These calculated values have been blurred a little, so none is exact

- zinc-blende AlAs, complex of an empty As lattice site and one Si atom in place of a host Al atom at nearest-neighbour separation: approximate HSE06 (remark: Si_Al–v_As can rearrange into a lower defect) complex binding energy for total charge -1 0.91 eV
- α-quartz SiO2, Al on Si's site next to interstitial F: approximate HSE06 (remark: Al_Si–F_i can rearrange into a lower defect; F_i(+1) can rearrange into a lower defect; F_i can rearrange into a lower defect) defect-pair binding energy for Al_Si(0) + F_i(+1) → Al_Si–F_i(+1) 0.31 eV
- CaF2 [Fm-3m], Cu hopping via vacancies, fluorite-type, on Ca's site, paired with a vacancy of Ca, charge -2, unpaired electrons: 1: approximate r2SCAN rate-limiting migration barrier (in all three dimensions) 1.61 eV
- cubic Sc2O3, V_O-V_O pair: approximate HSE06 neutral complex dissociation energy 0.7 eV
- monoclinic HfO2 [P21/c], Si at a site normally held by Hf and Lu at a site normally held by Hf side by side: approximate HSE06 fixed-charge binding energy (q = 0) 0.38 eV
- Hf0.5Zr0.5O2 in hafnia's polar orthorhombic form, with Hf and Zr in alternate (001) planes, nearest-neighbor pair of a V_O vacancy and substitutional Al on the Zr sublattice: approximate HSE06 ε(0/-1) measured down from the conduction band edge 1.38 eV
- alpha-Al2O3 [R-3c], Ga on Al's site next to Si on Al's site: approximate HSE06 charge-neutral pair binding energy 0.23 eV
- diamond cubic Si [Fd-3m], vacant Si site as a nearest neighbour of N substituting for Si: approximate HSE06 binding energy of the 0 complex 2.28 eV